Machine-learning estimates for real and hypothetical materials (not simulated directly)

| Crystal | Symmetry | System | Theory | Result |
|---|---|---|---|---|
| ZnBeMg₂O₄ | I4̄2m, #121 | - | ML-r²SCAN | width of the largest phonon bandgap 18 1/cm |
| ordered Ba₀.₅Sr₀.₅Te | R3̄m, #166 | - | ML-r2SCAN with spin–orbit coupling | spin splitting ΔEVB 0.0 meV |
| La3Ni4Sn4 | I-43m | - | ML-r²SCAN | volume per atom 22 A^3/atom |
| U₈Sn₁₅TcSi₇S | P1, #1 | - | ML-r²SCAN | magnetic energy difference ΔE = E_other − EFM (lowest-energy other order) -21 meV per magnetic atom |
| Mg6Ti3Co4Ni10Ir10 | P4/nmm | - | ML-r²SCAN | CIE L* 82 |
| ScInO₃ | P6₃/mmc, #194 | at 300 K | ML-r²SCAN | phonon frequency below which 50% of the heat is carried 73 1/cm |
| Zn₅NiHf | P4/mmm, #123 | - | ML-r²SCAN | imaginary dielectric function ε2 (interband only) at 1 eV 29 |
| CdPbCl6 | C2/m | - | ML-r2SCAN+rVV10 shifted to the HSE06 gap | direct-transition absorption onset at α = 1 × 10⁴ cm⁻¹ 2.9 eV |
| Ga₄Rh | Imma, #74 | - | ML-r²SCAN | universal anisotropy index (5G_V/GR + KV/KR − 6) 0.9 |
| tetragonal AgIn₅Se₈(001) deposited on cubic CdS(110) | - | - | ML-r2SCAN+rVV10 | interface dipole -0.2 eV |
| Nb₄Zr₃Mg | I4/mmm, #139 | - | ML-r²SCAN | Debye temperature (ΘD) 249 K |
| VK₃O₂Se₂ | P2₁/c, #14 | - | ML-r²SCAN | minimum lattice thermal conductivity 0.47 W/(m·K) |
| Ga₃Al₂Mg₈ | Cmmm, #65 | - | ML-r²SCAN | ρλ along the worst axis 22 ×10⁻¹⁶ Ω m² |
| MgCdHg₂S₄ | I4̄2m, #121 | - | ML-r²SCAN | effective e33 along the optimum direction 0.6 C m⁻² |
| GaSc₂O₃N | I4mm, #107 | - | ML-r²SCAN | width of the largest phonon bandgap 0 1/cm |